formula & symmetry & system & theory & remark & result \\
\hline
Ba$_{4}$O$_{9}$P$_{2}$ (011) & No. 2 & - & ML-r²SCAN & - & E$_{surf}$ 0.6 J/m^2 \\
MgAl$_{2}$Se$_{4}$(0001) on a Cu$_{2}$ZnSnS$_{4}$(100) substrate & - & - & ML-r²SCAN+rVV10 & this method failed a lab check & interface separation energy 0.1 J/m^2 \\
Sr2MgZn4Pt3 & P-4m2 & - & ML-r²SCAN & - & predicted band-gap energy 0.0 eV \\
AgSrF$_{6}$ (1$\bar{3}$1) & No. 2 & from the bulk band edges & ML-HSE06 & - & valence band maximum below the vacuum level 9.7 eV \\
monolayer arsenene on Mg(0001) & - & - & ML-r²SCAN+rVV10 with HSE06 band edges & this method failed a lab check & n-SBH 0.6 eV \\
interface of GaP$_{0.25}$As$_{0.75}$ with Ga$_{0.6875}$Al$_{0.3125}$As grown on GaAs(001) & - & - & ML-HSE06 with spin–orbit coupling & this method failed a lab check & valence band discontinuity ΔE$_{v}$ (positive if higher in the first layer) 0.1 eV \\
MnZr2N3 & I4/mmm & - & ML-r²SCAN & - & G-modulus 145 GPa \\
AlTlS$_{2}$ (0001) & No. 166 & - & ML-GGA-PBEsol & - & valence band maximum below the vacuum level 4.2 eV \\
Zr$_{8}$Hf$_{4}$BP$_{2}$C$_{6}$N$_{3}$ & No. 166 & - & ML-r²SCAN & - & predicted band-gap energy 0.0 eV \\
In$_{2}$SmNdTe$_{4}$ & No. 4 & - & ML-r²SCAN+rVV10 & 4f levels left out & predicted band-gap energy 0.4 eV \\
interface of LaGaO$_{3}$ with Sr$_{0.5}$Ba$_{0.5}$TiO$_{3}$ grown on PbZr$_{0.5}$Ge$_{0.5}$O$_{3}$(001) & - & - & an ML model of a dielectric-dependent hybrid with spin–orbit coupling & this method failed a lab check & conduction band discontinuity ΔE$_{c}$ (positive if higher in the second layer) -2.0 eV \\
1L-WSe$_{2}$ supported on NbSe$_{2}$ & - & - & ML-r²SCAN+rVV10 & - & work of separation without relaxation 0.3 J/m^2 \\
Nb$_{2}$GaS$_{4}$ & No. 44 & - & ML-r²SCAN & - & predicted band-gap energy 0.0 eV \\
SiGe(001) with a Nb$_{3}$Pt overlayer & - & - & ML-r²SCAN with HSE06 band edges & this method failed a lab check & n-SBH 0.6 eV \\
a-Se$_{93}$Hf$_{7}$ & - & - & ML-r²SCAN+rVV10 & a learned potential made the glass & modulus of elasticity 14 GPa \\
interface of β-Ga$_{1.75}$Al$_{0.25}$O$_{3}$ with β-Al$_{1.25}$In$_{0.25}$Ga$_{0.5}$O$_{3}$ grown on β-Al$_{0.5}$In$_{0.25}$Ga$_{1.25}$O$_{3}$(001) & - & - & an ML model of a dielectric-dependent hybrid with spin–orbit coupling & this method failed a lab check & conduction band discontinuity ΔE$_{c}$ (positive if higher in the second layer) 0.5 eV \\
P63/mmc Zn(0001) on R-3m MgCN2(01-12) & - & - & ML-r²SCAN+rVV10 with HSE06 band edges & this method failed a lab check & n-SBH 2.4 eV \\
Ga$_{4}$Rb$_{3}$Cs$_{3}$S$_{9}$ & No. 8 & for T = 300 K & ML-r²SCAN+rVV10 & - & κ$_{lat}$ without phonon-isotope scattering 0.4 W m⁻¹ K⁻¹ \\
Na2TiAlRuRh & P4mm & (110) surface & ML-RPBE & - & RPBE adsorption energy of COOH -1.5 eV \\
Ra2ZnTeO6 & Fm-3m & - & ML-HSE06 & - & high-frequency dielectric constant ε$_{∞}$ 4.1 \\
Ru(0001) deposited on fluorite-type NiSi$_{2}$(111) & - & - & ML-r²SCAN+rVV10 & this method failed a lab check & work of interfacial separation per unit area 4.1 J/m^2 \\
ThNiSn(110)/ZnTe(110) & - & - & ML-r²SCAN+rVV10 with HSE06 band edges & - & valence band discontinuity ΔE$_{v}$ (positive if higher in the film) 0.9 eV \\
Sr$_{2}$NF & No. 227 & - & ML-HSE06 & - & high-frequency dielectric constant ε$_{∞}$ 4.0 \\
CdZnSi$_{2}$P$_{4}$ & No. 82 & - & ML-r²SCANh & without LO-TO splitting & highest phonon wavenumber at q = 0 (without LO–TO splitting) 493 1/cm \\